Predictions of a model fitted to DFT for known or invented materials (not calculations).

| formula | theory | valence band lineup (film measured from the substrate) [eV] |
|---|---|---|
| cubic GaN (100) on top of wurtzite-stannite Cu2MgSiSe4 (010) | ML-r2SCAN+rVV10 with HSE06 band edges | -1.10 |